Output of a DFT surrogate for known or invented materials

Task: estimate the ML model of a dielectric-dependent hybrid + spin-orbit coupling result for the Sr0.5Pb0.5TiO3–CaSnO3 heterointerface, strained to NdGaO3 (001) (remark: this method failed a lab check).
Answer: electron barrier from the first layer into the second 0.85 eV

Q: What does ML-r²SCAN+rVV10 give for C17H16OS in P-1?
A: The estimated band gap is 2.75 eV.

Q: What does ML-r²SCAN with HSE06's shift give for amorphous In49La27Ni24 oxide (remark: a learned potential made the glass; this method failed a lab check)?
A: The estimated Tauc gap is 2.98 eV.

Q: What does ML-r²SCAN+rVV10 give for the (001) surface plane of Cs-Au-Er compound CsAu2Er2 in I4/mmm?
A: The work function is 1.69 eV.